Machine-learning estimates, not calculations

Formula & Symmetry & System & Functional & Result \\
\hline
4H-silicon carbide & P6$_3$mc, no. 186 & nearest-neighbor $\mathrm{Mo_{Si}}$–$\mathrm{Y_{Si}}$ pair & surrogate HSE & binding energy (positive if they attract) (Mo_Si(0) + Y_Si(-1) → Mo_Si–Y_Si(-1)) 0.18 eV \\
theta-Al2O3 & C2/m & vacancy of O next to interstitial K & surrogate HSE & binding energy (positive if they attract) (v_O(-1) + K_i(+1) → v_O–K_i(0)) 1.59 eV \\
baddeleyite-type hafnium oxide & - & nearest-neighbor $\mathrm{Fe_{Hf}}$–$\mathrm{Ta_{Hf}}$ pair & ML-predicted HSE & binding energy (positive if they attract) (Fe_Hf(-2) + Ta_Hf(-1) → Fe_Hf–Ta_Hf(-3)) -0.25 eV \\
silicon & - & nearest-neighbor $\mathrm{Co_{i}}$–$\mathrm{O_{i}}$ pair & ML-HSE & binding energy (positive if they attract) (between neutral defects) 0.39 eV \\
gallium arsenide & - & nearest-neighbor $\mathrm{Cl_{As}}$–$\mathrm{Nb_{Ga}}$ pair & ML-HSE & binding energy (positive if they attract) (between neutral defects) 0.77 eV \\
zinc blende boron nitride & - & Ga incorporated on the B sublattice paired with the vanadium interstitial & ML-estimated HSE & binding energy (positive if they attract) (Fermi level at the conduction band's bottom) 1.56 eV \\
ordered Hf$_{0.5}$Zr$_{0.5}$O$_2$ & Pc, no. 7 & nearest-neighbor $\mathrm{Fe_{Hf}}$–$\mathrm{H_{i}}$ pair, an ordered alloy & estimated HSE & binding energy (positive if they attract) (Fermi level at the conduction band's bottom) -0.03 eV \\
gallium nitride & - & nearest-neighbor $\mathrm{Ga_{i}}$–$\mathrm{Li_{i}}$ pair & surrogate HSE & binding energy (positive if they attract) (between neutral defects) 0.39 eV \\
aluminum nitride & - & nearest-neighbor $\mathrm{Cl_{N}}$–$\mathrm{Hf_{Al}}$ pair & ML-predicted HSE & binding energy (positive if they attract) (between neutral defects) 1.22 eV \\